Estimates, from a fitted model

For each compound: ML-estimated bulk modulus K [gigapascals]; ML-estimated ΔH_f [eV atom⁻¹]
CrK<sub>5</sub>Cl<sub>8</sub> (Cmmm): 18.9, -2.02
Mo<sub>0.06</sub>W<sub>0.94</sub>C (P-6m2): 401, -0.22
Cu3P2Br2O13: 41.2, -1.02
LaGa<sub>0.35</sub>Co<sub>4.65</sub>: 115, -0.14
Be<sub>3</sub>P<sub>2</sub>: 98, -0.49
SnBrO: 26.3, -1.33
Ca2Mn3S8 (C2/m): 53, -1.22
FeAs<sub>1.95</sub>Bi<sub>0.05</sub>: 123, -0.27
Co1.54Ga0.46O3: 213, -1.49
Mn2Se3O8 (C2/c): 41.0, -1.33
Ga<sub>2</sub>Mn: 79, -0.19
AsINF: 12.3, -0.44
ZnBiSO: 68, -1.00
Ag<sub>2</sub>VSr<sub>2</sub>Se<sub>2</sub>O<sub>2</sub>: 69, -1.75
K<sub>2</sub>S<sub>0.6</sub>Te<sub>0.4</sub>: 17.9, -1.29
In<sub>4</sub>Be<sub>2</sub>Y<sub>2</sub>S<sub>11</sub>: 59, -1.26
Na(CoSb3)4: 90, -0.16
Ir<sub>4</sub>LaSb<sub>12</sub> (Im-3): 106, -0.47
InPt8 (I4/mmm): 253, -0.15
Al<sub>2</sub>Ba<sub>3</sub>P<sub>4</sub>: 46.0, -1.16
Nb<sub>2</sub>HoB<sub>2</sub>: 168, -0.59
Sn2TeS: 35.4, -0.39
Mo<sub>0.99</sub>Se<sub>0.01</sub> (Im-3m): 264, -0.03
Zn<sub>9</sub>Sn<sub>2</sub>Zr<sub>3</sub>S<sub>19</sub> (C2/c): 53, -1.10
CoHBr<sub>3</sub>: 14.7, -0.64
SbSe<sub>2</sub>: 29.6, -0.21
Ti<sub>0.6</sub>Nb<sub>19.8</sub>Ru<sub>5.7</sub>Ge<sub>3.9</sub>: 221, -0.35
Ni<sub>6</sub>In<sub>5</sub>: 122, -0.23
CrCl: 28.4, -0.89
Ba<sub>2</sub>YCu<sub>2.7</sub>Ca<sub>0.3</sub>O<sub>6.85</sub>: 108, -2.28
Ir<sub>0.765</sub>Ru<sub>0.135</sub>Ba<sub>0.84</sub>Se (P2<sub>1</sub>3): 70, -1.12
Co<sub>2.925</sub>Ca<sub>0.081</sub>Mg<sub>0.0662</sub>Sr<sub>0.0028</sub>Al<sub>1.9</sub>Si<sub>3</sub>O<sub>12</sub>: 183, -2.71